Machine-learning estimates, not calculations

film of Ir₂P(100) on Ca(100) | ML-predicted r2SCAN+rVV10 | work of separation 3.2 J/m²
film of KCuO₂(110) on RbHoO₂(0001) | ML-predicted r2SCAN+rVV10 | work of separation 0.6 J/m²
film of Mg(0001) on 6H SiC(0001)A | ML-predicted r2SCAN+rVV10 (remark: this method failed a lab check: work of separation) | work of separation 2 J/m²
film of MoP(101̄0) on PbSe(100) | ML-predicted r2SCAN+rVV10 (remark: this method failed a lab check: work of separation) | work of separation 1 J/m²
Ag(111) on VC(110) (rock salt structure) | ML-predicted r2SCAN+rVV10 (remark: this method has passed no lab check, and failed one on pairs that react) | work of separation 2.5 J/m²
film of La₂BiO₂(101) on Ho₂O₂Se(011̄1) | ML-predicted r2SCAN+rVV10 (remark: this method failed a lab check: work of separation) | work of separation 1.3 J/m²
Pmmn RuB2(100) on Pm-3m HoTl(110) | ML-predicted r2SCAN+rVV10 | work of separation 2.9 J/m²
film of TiGa₃(001) on Ag₂O(100) | ML-predicted r2SCAN+rVV10 (remark: this method failed a lab check: work of separation) | work of separation 4 J/m²
Pm-3m ThRh3(100) on I-42d CdGeAs2(100) | ML-predicted r2SCAN+rVV10 (remark: this method failed a lab check: work of separation) | work of separation 3.4 J/m²
Cmcm HfTe5(010) on Fm-3m Ag(111) | ML-predicted r2SCAN+rVV10 | work of separation 0.7 J/m²
film of Ta₂Te₃(201̄) on CaCN₂(011̄2) | ML-predicted r2SCAN+rVV10 (remark: this method failed a lab check: work of separation) | work of separation 0.3 J/m²
film of ScB₁₂(110) on Au(100) | ML-predicted r2SCAN+rVV10 | work of separation 2.9 J/m²
film of NdS(100) on Sn(100) | ML-predicted r2SCAN+rVV10 | work of separation 1.2 J/m²
P4/mbm YB4(001) on Im-3m Nb(100) | ML-predicted r2SCAN+rVV10 | work of separation 5 J/m²
P63/mmc Ti2InN(0001) on I41/amd Sn(101) | ML-predicted r2SCAN+rVV10 | work of separation 3.4 J/m²
P63/mmc MoTe2(0001) on I4/mmm Ba2ZnN2(101) | ML-predicted r2SCAN+rVV10 | work of separation 0.4 J/m²
film of Ta₂C(0001) on Pt₃Ge(101) | ML-predicted r2SCAN+rVV10 | work of separation 5.4 J/m²
film of BaMoO₄(112) on SrO(100) | ML-predicted r2SCAN+rVV10 | work of separation 0.5 J/m²
film of Ti₂AlC(0001) on ScSi(001) | ML-predicted r2SCAN+rVV10 | work of separation 3.2 J/m²
film of cubic ZnS(110) on KNO₃(112̄0) | ML-predicted r2SCAN+rVV10 | work of separation 0.3 J/m²
Fd-3m LiZn(100) on P-421m AgYTe2(001) | ML-predicted r2SCAN+rVV10 (remark: this method failed a lab check: work of separation) | work of separation 0.7 J/m²
film of TiC(100) on Ir₃Ge₇(100) | ML-predicted r2SCAN+rVV10 | work of separation 2 J/m²
film of ScAs(100) on GeS(001) | ML-predicted r2SCAN+rVV10 (remark: this method failed a lab check: work of separation) | work of separation 0.5 J/m²
I41md NbAs(001) on P4/nmm SnO(001) | ML-predicted r2SCAN+rVV10 (remark: this method failed a lab check: work of separation) | work of separation 1.9 J/m²
Cmc21 Ca3Ti2O7(110) on Cmc21 Si2N2O(100) | ML-predicted r2SCAN+rVV10 | work of separation 2.8 J/m²
film of SrMg(100) on AgGaSe₂(101) | ML-predicted r2SCAN+rVV10 (remark: this method failed a lab check: work of separation) | work of separation 1.8 J/m²
film of β-W(111) on CaCd₂P₂(0001) | ML-predicted r2SCAN+rVV10 (remark: this method failed a lab check: work of separation) | work of separation 3 J/m²
film of Au(110) on ZrSe₂(0001) | ML-predicted r2SCAN+rVV10 (remark: this method failed a lab check: work of separation) | work of separation 0.8 J/m²
film of YAg(100) on NdTe(100) | ML-predicted r2SCAN+rVV10 | work of separation 1.4 J/m²
MoSi₂(110) (molybdenum disilicide type) covered by TiAl(101) | ML-predicted r2SCAN+rVV10 (remark: this method has passed no lab check, and failed one on pairs that react) | work of separation 3.5 J/m²
film of AuSn(0001) on CoSn(101̄0) | ML-predicted r2SCAN+rVV10 | work of separation 2.5 J/m²
film of Zr₃GeO₈(001) on hexagonal BN(0001) | ML-predicted r2SCAN+rVV10 | work of separation 0.4 J/m²